Surrogate-model predictions for known or invented materials:

At the ML-r2SCAN level, BaLa$_8$NbBi$_7$Pt$_7$ (F-43m) (absolute temperature 300 K) shows an isotopically pure lattice thermal conductivity of 1.37 W/(m K).
According to ML-r²SCAN+rVV10, Ca$_4$CdS$_5$ (R3m) has a mean lattice thermal conductivity with one isotope of each element at 300 K by the Boltzmann equation in r2SCAN of 5.3 W/(m K).
At the ML-r²SCAN+rVV10 level, Ba$_2$Sr$_2$SeS$_3$ (I-4m2) shows a mean lattice thermal conductivity with one isotope of each element at 300 K by the Boltzmann equation in r2SCAN of 5.0 W/(m K).
According to ML-r2SCAN, TlPd$_3$O$_4$ (Fm-3m) has a mean lattice thermal conductivity with one isotope of each element at 300 K by the Boltzmann equation in r2SCAN of 11.5 W/(m K).